CaAs2O4 (Pccn, #56)
functional: ML-r2SCAN+U
electron effective mass m*: 1.22 m_0

manganese tin oxide (Mn3SnO8) (R-3m, #166)
functional: ML-r2SCAN+U
electron effective mass m*: 1.53 m_0

Sr2TeWO6 (P41212, #92)
functional: ML-r2SCAN, without spin-orbit coupling, over all directions
electron effective mass m*: 2.46 m_0

Ca3La7Al7Ti3O30 (P1, #1)
functional: ML-r2SCAN+U
electron effective mass m*: 3.5 m_0

Ba3Np2O7 (I4/mmm)
functional: ML-r²SCAN
electron effective mass m*: 1.73 m_0

CsAsH2 (C2/c)
functional: ML-r²SCAN
electron effective mass m*: 0.51 m_0

K12Ag3H36Ir4Rh3 (Fdd2, #43)
functional: ML-r²SCAN
electron effective mass m*: 1.22 m_0

sodium thallium tantalum sulfide (NaTl2TaS4) (P21, #4)
functional: ML-r2SCAN+rVV10
electron effective mass m*: 1.44 m_0